Estimates for ideal, clean interfaces

At the estimated r²SCAN+rVV10 level, a film of HfRu(100) on Rh₂P(100) shows a work of separation of 5.64 J/m².
According to estimated r²SCAN+rVV10, a film of CoSi(100) on WP₂(021) has a work of separation of 2.09 J/m².
At the estimated r²SCAN+rVV10 level, the CuAu(101)/Ni₂Si(101) interface (remark: this method has passed no lab check, and failed one on pairs that react) shows a work of separation of 2.96 J/m².
At the estimated r²SCAN+rVV10 level, a film of Ti₂GaC(0001) on Ta₂C(0001) shows a work of separation of 5.57 J/m².
According to estimated r²SCAN+rVV10, a film of Ta₂C(0001) on CaI₂(0001) (remark: this method failed a lab check: work of separation) has a work of separation of 0.39 J/m².
At the estimated r²SCAN+rVV10 level, a film of TiH₂(112) on Ca₃PN(100) (remark: this method failed a lab check: work of separation) shows a work of separation of 1.72 J/m².
According to estimated r²SCAN+rVV10, a film of Ag(100) on MgMoN₂(0001) (remark: this method failed a lab check: work of separation) has a work of separation of 1.82 J/m².
At the estimated r²SCAN+rVV10 level, a film of SrNbO₃(010) on LiTl(110) shows a work of separation of 1.2 J/m².